Machine-learning estimates for materials that may not exist (not calculations).

[ML-r²SCAN+U shifted to the HSE06 gap] CaYNiF7 (space group Pmn21): estimated optical absorption onset relative to Eg = 0.15 eV
[ML-r²SCAN+rVV10 shifted to the HSE06 gap] CsPd2Te3 (space group R-3m, no. 166): estimated optical absorption onset relative to Eg = 0.10 eV
[ML-r²SCAN shifted to the HSE06 gap] SrSnTeO6 (space group R-3m, no. 166): estimated optical absorption onset relative to Eg = 0.58 eV
[ML-r²SCAN+U shifted to the HSE06 gap] SrMnIn2O6 (space group R-3): estimated optical absorption onset relative to Eg = 0.13 eV